Every entry in this file is a machine-learned estimate of what the listed functional would return, not a calculated or measured result. Some random noise has been added.

Note that the estimated r2SCAN relaxed work of adhesion for an overlayer of Bi(0001) on Al-ended 211 MAX-type V2AlC(0001) with H at 2.00 monolayer coverage at the buried interface (remark: not checked against measurements) is 0.0 J/m².
Method: estimated r2SCAN; property: interfacial work of separation; structure: Ru(0001) on PdCoO2(01-12) (delafossite structure) with an amount of S equivalent to 3/4 ML where the two meet (remark: not checked against measurements); value: 0.4 J/m².
What does estimated r2SCAN give for the interfacial work of separation of NiAl(110)/TiC(110) (rock salt structure) with N at a dose of 1.1e15 cm^-2 between film and substrate (remark: not checked against measurements)? about 2.44 J/m².
The estimated r2SCAN prediction for the relaxed separation work (lower of the values for leaving the impurity on the film or on the substrate) of the Cd(0001)/B-ended CuAl2-type Ta2B(001) boundary decorated with 0.54 ML of O (remark: not checked against measurements) is 0.39 J/m2.
Note that the estimated r2SCAN relaxed work of separation for an overlayer of Ru(0001) on CrB-type TaB(111) with 6.6e14 Cl atoms per square centimetre at the buried interface (remark: not checked against measurements) is 0.2 J/m2.
Estimated r2SCAN+rVV10 | an interface holding an amount of F equivalent to 0.83 ML between Pd(001) and Li3PO4(010) (lithiophosphate structure) (remark: this method failed a lab check: a work of adhesion's change between two substrates) | interfacial work of separation | 0.9 J/m²
Estimated interfacial work of separation (both surfaces relaxed, impurity retained by the one that binds it more strongly) for the interface between TiN(001) and N-ended Ta2N(-12-11) (ε-Fe2N structure) containing 7.8e14 C atoms per square centimetre (remark: this method has passed no lab check, and failed one on pairs that react) (estimated r2SCAN+rVV10): 1.6 J/m2.
For a layer of Pb(111) on a substrate of Si-ended RuSi(111) (caesium chloride structure) with Cl at 0.56 monolayer coverage sandwiched between them (remark: not checked against measurements), the separation energy per unit area (after relaxation, impurity kept on the side that minimizes the energy) expected from estimated r2SCAN is about 0.18 J/m².
The short answer is that the estimated r2SCAN work of separation for an interface holding N at 0.39 monolayer coverage between TiN(001) and rock salt-type TaN(001) (remark: not checked against measurements) is about 1.23 J/m2.
In the case of Cu(111)/Ta2C(01-12) (anti-CdI2 structure) with 13.3 atoms of C per square nanometre between film and substrate (remark: this method has passed no lab check, and failed one on pairs that react), the interfacial work of separation from estimated r2SCAN+rVV10 is 2.7 J/m2.
When Zn(0001) on β-YF3-type YF3(010) with C at 2/3 monolayer coverage trapped beneath the film (remark: not checked against measurements) is treated with estimated r2SCAN, the work of separation is 0.18 J/m2.
With estimated r2SCAN, the relaxed work of separation for Ti(0001)/BaO-ended BaZrO3(001) (cubic perovskite structure) with an amount of S equivalent to 0.83 ML between film and substrate (remark: not checked against measurements) is 0.8 J/m2.
At the estimated r2SCAN+rVV10 level, the relaxed work of separation (impurity left on the energetically preferred surface) for TiN(001)/PtSi(111) (MnP structure) with 0.17 ML of S between film and substrate (remark: this method has passed no lab check, and failed one on pairs that react) is 0.9 J/m2.
